Estimates for ideal, clean interfaces

ML-predicted r2SCAN+rVV10 gives Im-3m Na(110) on F-43m CuI(100) (remark: this method failed a lab check: work of separation) a work of separation (WoS) of 0.4 J m⁻².
ML-predicted r2SCAN+rVV10 gives strontium titanate (110) covered by HfW2(110) (remark: this method failed a lab check: work of separation) a work of separation (WoS) of 2.7 J m⁻².
ML-predicted r2SCAN+rVV10 gives palladium(100) covered by ZrRh3(100) a work of separation (WoS) of 5.3 J m⁻².
ML-predicted r2SCAN+rVV10 gives Im-3m W(110) on Cmcm SrSn(001) a work of separation (WoS) of 2 J m⁻².